Predictions of a model fitted to DFT for materials that may not exist (not calculations).

We ran ML-r2SCAN with HSE06 band edges on V vacancy in ScVO4 (space group I41/a) (remark: further charges may be stable) and found that its donor level (1+/0) above E_v is 1.8 eV. We ran ML-HSE06 on Nb on Pt's site in PtSnS3 (space group Pnma) (remark: further charges may be stable) and found that its donor level (1+/0) above E_v is 0.5 eV. When a P atom occupying a N lattice site in Sr3SbN (space group P63/mmc, no. 194) is calculated with ML-r2SCAN+rVV10 with HSE06 band edges (remark: further charges may be stable), the donor level (1+/0) above E_v is 0.0 eV. When a Pt atom occupying a Mg lattice site in low-pressure Mg3BN3 is calculated with ML-HSE06 (remark: further charges may be stable), the donor level (1+/0) above E_v is 0.7 eV. When an O atom occupying a P lattice site in CdGa4P4S (space group R3m, no. 160) is calculated with ML-r2SCAN with HSE06 band edges (remark: further charges may be stable), the donor level (1+/0) above E_v is 1.3 eV. When a N atom occupying an O lattice site in C16H16O5S (space group P-1, no. 2) is calculated with ML-r2SCAN+rVV10 with HSE06 band edges (remark: further charges may be stable), the donor level (1+/0) above E_v is 0.4 eV. When Cr on Cu's site in Cu2InAlTe4 (space group I-42m) is calculated with ML-r2SCAN+rVV10 with HSE06 band edges (remark: further charges may be stable), the donor level (1+/0) above E_v is 0.4 eV. When interstitial Na in KNaTe (space group Pnma) is calculated with ML-r2SCAN+rVV10 with HSE06 band edges (remark: further charges may be stable), the donor level (1+/0) above E_v is 2.9 eV.